Values estimated by a neural network for possibly hypothetical materials (not calculations).

We ran ML-DFT-r2SCAN on CoIr₃S₄ (space group C2/m) and found that its E_f is -0.3 eV per atom.

We ran ML-r²SCAN+rVV10 on amorphous Ag31Ge9Se45Te15 (remark: a learned potential made the glass) and found that its E-modulus is 30 GPa.

We ran an ML model of the study of adsorption in HSE06+D4 (starting from r²SCAN's structures) on GaRh₅Ti₆(031) (space group Immm) and found that its ΔE_ads of H (HSE06-D4) is -1.0 eV.

We ran ML-DFT-r2SCAN on amorphous Ta77Sb23 oxide (remark: a learned potential made the glass) and found that its predicted band gap E_g including band-tail states is 3.5 eV.

When a hexagonal MgMoN₂ (0001)/tetragonal BaTiO₃ (110) junction is calculated with ML-r²SCAN+rVV10 with HSE06 band edges, the valence band offset E_v(MgMoN₂) − E_v(BaTiO₃) is 3.5 eV.

We ran ML-DFT-r2SCAN on Al₂Mg₂CaN₄ (space group Cm) and found that its static dielectric constant ε_0 is 14.

When In₄MnGeS₈ (space group R3m) is calculated with ML-DFT-r2SCAN, the predicted band gap E_g is 0.0 eV.

When orthorhombic FeB (001)/tetragonal ZrO₂ (001) is calculated with ML-r²SCAN+rVV10 with HSE06 band edges (remark: this method failed a lab check), the Schottky barrier Φ_n is 1.5 eV.